To the reader: each result here is what a machine-learned model estimates the named functional would give, not a calculation or measurement. Some random noise has been added.

With the ML-predicted r2SCAN meta-GGA functional, the segregation energy per atom (most stable interface position minus a position inside the semiconductor) for one Au atom in an interstitial position at the interface that Ge(111) forms with CuSe2 (relaxed from COD 4105298) (remark: an idealized interface) works out to -2.1 eV.
The entry for NbGe2 on Si(001) with an interstitial Au atom at the interface (remark: an idealized interface) records the ML-predicted r2SCAN meta-GGA segregation energy per dopant atom as about -2.4 eV.
Next is the Ru interstitial at the buried interface of Er-covered Si(110) (remark: an idealized interface), where ML-predicted r2SCAN meta-GGA puts the best-site segregation energy at -2.5 eV.
Property: segregation energy per atom (most stable interface position minus a position inside the semiconductor); system: S occupying one Si site at the boundary between Si(110) and a film of WB (remark: an idealized interface); ML-predicted r2SCAN meta-GGA value: -2.4 eV.
For an interface between Sc (hcp) and Ge(111) containing Te occupying one Ge site (remark: an idealized interface), we find the ML-predicted r2SCAN meta-GGA solute segregation energy (energy with the dopant at its preferred interface site less that with it in the semiconductor) to be -3.9 eV.
